Approximate values: calculated results with some random noise added.

Question: For interstitial antimony diffusion in O3Y2 (Ia-3, bixbyite, charge state -1), what is the barrier to long-range migration in three dimensions in approximate hybrid DFT (HSE06)? Answer: 1.6 eV.
For the migration barrier along [0 0 1] of interstitial phosphorus diffusion in HfO4Si (I4_1/amd, zircon-type, charge state +5) (remark: r2SCAN's barrier changed by -0.31 eV from the smaller supercell to the larger, so it may not be converged in the cell's size; In r2SCAN a form with the displaced host atom further from the guest, or the host further rearranged, lies up to 0.6 eV below the lowest compact form), approximate hybrid DFT (HSE06) yields 0.99 eV.
For reference, the approximate hybrid DFT (HSE06) barrier to long-range migration in three dimensions for interstitial magnesium diffusion in CdTe (F-43m, zinc-blende, charge state +2) is about 0.4 eV.
Property: barrier to migration along the (0 0 1) plane; system: interstitial potassium diffusion in BeO (P6_3mc, wurtzite, charge state +1); approximate hybrid DFT (HSE06) value: 0.51 eV.
This section concerns Sn migration by the interstitial mechanism in Sc2O3 (Ia-3, bixbyite, charge 0), whose barrier to long-range migration in three dimensions in approximate hybrid DFT (HSE06) is 2.43 eV.
Checked the approximate DFT (r2SCAN) barrier to long-range migration in three dimensions for interstitial silicon diffusion in LiO3Ta (R3c, rhombohedral, charge state +2) and got 2.69 eV.
For interstitial zinc diffusion in As2GaIn (P-4m2, ordered zinc-blende, charge state +2), the barrier to migration along the (0 0 1) plane at the approximate DFT (r2SCAN) level of theory is about 0.83 eV.
The approximate hybrid DFT (HSE06) number for the barrier to migration along the (0 0 1) plane of interstitial helium diffusion in As2GaIn (P-4m2, ordered zinc-blende, charge state 0) is 0.81 eV.
According to approximate hybrid DFT (HSE06), the migration barrier along [0 1 0] for interstitial silicon diffusion in GaInO4Zn (P2/m, ordered crystalline, charge state +4) (remark: In r2SCAN a form with the displaced host atom further from the guest, or the host further rearranged, lies up to 0.4 eV below the lowest compact form) equals about 2.1 eV.
For the migration barrier along [1 0 0] of interstitial iron diffusion in HfO4Zr (Pc, ordered ferroelectric, charge state 0, unpaired electrons: 2), approximate DFT (r2SCAN) yields 2.16 eV.
For interstitial nitrogen diffusion in HfO2 (P2_1/c, monoclinic, charge state +3), approximate DFT (r2SCAN) gives the barrier to migration along the (1 0 0) plane as about 1.8 eV.
In this work, the barrier to long-range migration in three dimensions for the chromium–vacancy pair moving on the aluminum sublattice in Al (Fm-3m, fcc) (remark: The lowest form has the vacancy as far from the guest as the definition allows, so they may repel, and be kept together only by the definition) at the approximate DFT (r2SCAN) level is about 1.1 eV.
Method: approximate DFT (r2SCAN); property: barrier to long-range migration in three dimensions; structure: the chlorine–vacancy pair moving on the oxygen sublattice in O3Y2 (Ia-3, bixbyite, charge state +1) (remark: At the highest saddle the closed shell isn't the lowest electronic state; If the spin changes on the way, to 2 unpaired electrons, the barrier in r2SCAN could be as low as 2.29 eV); value: about 2.31 eV.
